Values estimated by a neural network for materials that may not exist (not simulated directly)

We ran ML-r²SCAN+rVV10 on MnS5Sn3 [I4/mcm] (at 300 K) and found that its phononic thermal diffusivity is 0.57 mm²/s. When CdGeNa2Se4 [C2/c] is calculated with ML-r²SCAN+rVV10, the net spin moment is 0.000 μB per atom. We ran ML-DFT-r2SCAN on InIr4Mg5 [P4/mmm] and found that its imaginary part of the interband dielectric function at 3 eV is 8.7. When Au5Hf [C2/m] is calculated with ML-DFT-r2SCAN, the width of the photon-energy range with hyperbolic dispersion is 0.000 eV. We ran ML-DFT-r2SCAN on C2Mn3Nb8Ni [Fd-3m] and found that its Θ_D is 475 K. When the Be2C(111)/GaPO4(0001) heterojunction is calculated with ML-r²SCAN+rVV10 with HSE06 band edges, the conduction band lineup (Be2C measured from GaPO4) is -0.32 eV. We ran ML-DFT-r2SCAN on AlSe6Zr2 [Pm] and found that its stiffness matrix element C13 is 16 GPa. When Mg2SrSi6O12N2 [P-3] is calculated with ML-DFT-r2SCAN, the lattice vibrational free energy at 100 K is 95.8 meV/atom. We ran ML-HSE06 with spin–orbit coupling on InAs0.625P0.375/In0.6875Al0.3125As0.375Sb0.625, pseudomorphic on AlSb(001) and found that its estimated band gap of In0.6875Al0.3125As0.375Sb0.625 is 0.570 eV. When Al4CoLa [Pmma] is calculated with ML-DFT-r2SCAN, the figure of merit ρ_0λ is 57.6 ×10⁻¹⁶ Ω m². When O3SrTh [Pm-3m] is calculated with ML-DFT-r2SCAN, the minimum lattice thermal conductivity κ_min is 0.87 W m-1 K-1. When MgP4Pt3Sr2 [P-4m2] is calculated with ML-DFT-r2SCAN, the reflectivity at 450 nm is 29.9 %.